Provenance: each value below was estimated by a machine-learned model emulating the named method, and none was calculated or measured. Some random noise has been added.

For the segregation energy (dopant energy at the best interface site minus that inside the semiconductor) for S at a site normally held by Si in the interfacial region of W/Si(110) (remark: an idealized interface), the ML-r2SCAN value is about -2.8 eV.
Turning to the Sb-on-Si substitution at the Si(001) face beneath a layer of W (bcc) (remark: an idealized interface), the ML-r2SCAN interface segregation energy (lowest-energy interface site minus semiconductor bulk site) amounts to -0.8 eV.
Entry for an interface between Zr5Ge3 (Mn5Si3 type) and SiGe(110) containing the Ag_i defect (remark: an idealized interface): ML-r2SCAN best-site segregation energy = about -1.81 eV.
The ML-r2SCAN functional places the bulk-to-interface transfer energy (dopant energy at the best interface site minus that in the semiconductor) for ScSi (CrB type) on Si(111) with an interstitial Hf atom at the interface (remark: an idealized interface) at about -1.66 eV.
The ML-r2SCAN segregation energy per atom (most stable interface position minus a position inside the semiconductor) for W at an interstitial site at the junction of amorphous Al0.6Nd0.4O1.5 and Si(001) (remark: an idealized interface; a learned potential made the glass) is about 0.1 eV.
Next is the W interstitial at an interface site in the Sc5Si3 (Mn5Si3 type)/Si(111) stack (remark: an idealized interface), where ML-r2SCAN puts the segregation energy (final minus initial energy as the dopant leaves the semiconductor interior for the best interface site) at -2.95 eV.
System: substitutional Bi on the Si site at the interface between Ba and Si(001) (remark: an idealized interface); functional: ML-r2SCAN; segregation energy (best interface site versus semiconductor bulk, negative values favour pile-up): about -1.5 eV.
ML-r2SCAN predicts the segregation energy (negative when the best interface site is more stable than a site inside the semiconductor) for the Ga-on-Si substitution at an interface site in the ScNi (relaxed from COD 1523178)/Si(001) stack (remark: an idealized interface) to be -1.3 eV.
Checked the ML-r2SCAN interface segregation energy (referenced to the dopant inside the semiconductor, negative if the best interface site attracts it) for Se on the Si sublattice in the interfacial region of YSi/SiGe(001) (remark: an idealized interface) and got -3.7 eV.
ML-r2SCAN interfacial dopant segregation energy for Pd at an interstitial site where RhGe meets SiGe(110) (remark: an idealized interface): -1.6 eV.
We report the ML-r2SCAN segregation energy (dopant energy at the best interface site minus that inside the semiconductor) for Sb at a site normally held by Si at the Cr3Ge/SiGe(001) interface (remark: an idealized interface) as about -0.77 eV.
Evaluating the segregation energy (dopant energy at the best interface site minus that inside the semiconductor) for one Al atom in place of a host Si atom at the SiGe(001) face beneath a layer of amorphous Y2O3 (remark: an idealized interface; a learned potential made the glass) with ML-r2SCAN gives -0.7 eV.
At the ML-r2SCAN level, the solute segregation energy (energy with the dopant at its preferred interface site less that with it in the semiconductor) for the Cr3Si (A15)/Si(001) interface with a single C interstitial (remark: an idealized interface) is -2.6 eV.
Evaluating the interfacial dopant segregation energy for a single Nb interstitial at an interface site in the Cr/Si(111) stack (remark: an idealized interface) with ML-r2SCAN gives -3.2 eV.
The value we adopt for the ML-r2SCAN segregation energy (dopant energy at the best interface site minus that inside the semiconductor) of the Cr interstitial at an interface site in the NbPtSi/Si(001) stack (remark: an idealized interface) is about -1.8 eV.
The entry for interstitial O at the junction of CaSi and Si(110) (remark: an idealized interface) records the ML-r2SCAN best-site segregation energy as about -2.2 eV.
The predicted segregation energy (best interface site versus semiconductor bulk, negative values favour pile-up) for Bi substituting for Ge at the interface of Y3Si5 on Ge(111) (remark: an idealized interface), using ML-r2SCAN, is -0.7 eV.
Density functional theory with ML-r2SCAN puts the segregation energy (negative when the best interface site is more stable than a site inside the semiconductor) for the Al-on-Si substitution at the plane of contact between CoSi and Si(111) (remark: an idealized interface) at about -1.6 eV.
